Neural-network predictions for real and hypothetical materials:

According to ML-DFT-r2SCAN, SrCo3 (R-3m) has a plasma energy of 3.19 eV.
According to ML-r²SCAN+rVV10 with HSE06 band edges, a zinc(0001)/beryllium oxide (11−20) stack has an Ec − EF at the interface of 4.62 eV.
At the ML-r²SCAN+rVV10 level, Na(110) on NbO(110) (niobium monoxide structure) (remark: this method failed a lab check) shows an interfacial work of separation of 1.33 J/m^2.
At the ML-r²SCAN+rVV10 with HSE06 band edges level, a film of RbNdS2(10-14) (R-3m) on gallium oxide (100) (C2/m) (remark: 4f levels left out) shows a VBO (film relative to the substrate) of 2.15 eV.